Estimates from a network trained on simulations for known or invented materials (not first-principles results):

Crystal	Symmetry	Case	Theory	Result
Be6GeO8	P-42m, no. 111	temperature: 300	ML-r²SCAN	isotropic average of the lattice thermal conductivity tensor at 300 K without isotopic disorder (phonon Boltzmann equation, r2SCAN meta-GGA) 81 W/m-K
Sr4Be2Sn3Sb2S7	P21, no. 4	temperature: 300	ML-r²SCAN	isotropic average of the lattice thermal conductivity tensor at 300 K without isotopic disorder (phonon Boltzmann equation, r2SCAN meta-GGA) 1.2 W/m-K
AgFeAlSe3	Cm	at 300 K	ML-r²SCAN+rVV10	phonon thermal conductivity of the isotopically pure crystal 1.8 W/m-K
MgPdF4	Cmmm, no. 65	at T = 300 K	ML-r²SCAN	phonon thermal conductivity of the isotopically pure crystal 13 W/m-K
Rb2Ag2TiSe4	P42/mcm	at 300 K	ML-r²SCAN+rVV10	phonon thermal conductivity of the isotopically pure crystal 0.8 W/m-K
cadmium orthogermanate (Cd2GeO4)	I-42m, no. 121	-	ML-r²SCAN+rVV10	isotropic average of the lattice thermal conductivity tensor at 300 K without isotopic disorder (phonon Boltzmann equation, r2SCAN meta-GGA) 4 W/m-K
SAg2F8	P-1, no. 2	at T = 300 K	ML-r²SCAN+rVV10	phonon thermal conductivity of the isotopically pure crystal 0.8 W/m-K
Cs2BeCrO4	Fddd	at 300 K	ML-r²SCAN+rVV10	phonon thermal conductivity of the isotopically pure crystal 1.7 W/m-K